Surrogate-model predictions

[estimated HSE06] monoclinic HfO2 (P21/c), extra, interstitial C atom next to a Cu interstitial: fixed-charge binding energy (q = +5) = -0.34 eV
[ML-predicted r2SCAN] ZrO2 (P21/c), Te_int^-2, monoclinic: kinetic barrier to long-range diffusion = 1.92 eV
[ML-estimated HSE06] alpha-Al2O3, single Li atom replacing Al paired with the Cd_Al substitutional defect at nearest-neighbour distance (remark: shallow levels aren't counted): energy of the +1/0 transition above the valence band top = 0.65 eV
[estimated r2SCAN] 3C-SiC, W_int [+2]: rate-limiting migration barrier = 2.07 eV
[surrogate HSE06] wurtzite GaN, Li_Ga-N_i pair: binding energy (positive if they attract) (Li_Ga(-1) + N_i(+1) → Li_Ga–N_i(0)) = 2.67 eV
[ML-estimated HSE06] wurtzite AlN, O_N substitutional defect paired with the Fe-on-Al substitution at nearest-neighbour distance: binding energy of the neutral pair = 3.11 eV
[ML-estimated HSE06] zinc-blende GaAs (F-43m), Sn on the Ga site beside In replacing a Ga atom: neutral-state association energy = -0.02 eV
[ML-predicted HSE06] diamond cubic Si (Fd-3m), Cl_i-Co_i pair: binding energy (positive if they attract) (Cl_i(0) + Co_i(+1) → Cl_i–Co_i(+1)) = 0.5 eV